Machine-learning estimates, not calculations

1. L12 ThRh3(100) on a cubic BaMoO3(100) substrate: ML-predicted r2SCAN+rVV10 separation work 3.3 J/m^2
2. cubic ThN(111) on a rhombohedral LaAlO3(0001) substrate: ML-predicted r2SCAN+rVV10 (remark: this method failed a lab check: work of separation) separation work 1.4 J/m^2
3. cubic ZnTe(111)A on a hexagonal Al5C3N(0001) substrate: ML-predicted r2SCAN+rVV10 separation work 0.4 J/m^2
4. rhombohedral Cs2O(10-14) on a cubic CsPbCl3(110) substrate: ML-predicted r2SCAN+rVV10 separation work 0.7 J/m^2
5. orthorhombic SrCaGe(100) on a cubic SrS(100) substrate: ML-predicted r2SCAN+rVV10 separation work 0.6 J/m^2
6. cubic Laves phase LuIr2(111) on a monoclinic MnPS3(001) substrate: ML-predicted r2SCAN+rVV10 (remark: this method failed a lab check: work of separation) separation work 1.9 J/m^2
7. fcc Cu(100) on a tetragonal Pd4Se(001) substrate: ML-predicted r2SCAN+rVV10 separation work 3.4 J/m^2
8. orthorhombic Te2SO7(010) on a chalcopyrite CuInTe2(001) substrate: ML-predicted r2SCAN+rVV10 separation work 0.4 J/m^2
9. cubic YIr2(110) on a hexagonal BaAg5(11-21) substrate: ML-predicted r2SCAN+rVV10 separation work 2.6 J/m^2
10. P42/mnm RuO2(100) on Pm-3m MgAg(111): ML-predicted r2SCAN+rVV10 separation work 2.5 J/m^2
11. wolframite-type NiWO4(120) on a cubic ZnSe(110) substrate: ML-predicted r2SCAN+rVV10 separation work 0.4 J/m^2
12. I-42m V3S(110) on Cmcm CaSO4(010): ML-predicted r2SCAN+rVV10 (remark: this method failed a lab check: work of separation) separation work 0.6 J/m^2
13. cubic AuZn(100) on a fluorite-type PtIn2(111) substrate: ML-predicted r2SCAN+rVV10 separation work 1.9 J/m^2
14. P4/nmm CuMnAs(100) on P4/nmm SnO(001): ML-predicted r2SCAN+rVV10 (remark: this method failed a lab check: work of separation) separation work 0.8 J/m^2
15. Pnma Ni3B(001) on P-62m Pd2Si(10-10): ML-predicted r2SCAN+rVV10 separation work 3.8 J/m^2
16. Immm Ti3B4(001) on Pnma PtSi(011): ML-predicted r2SCAN+rVV10 separation work 3.3 J/m^2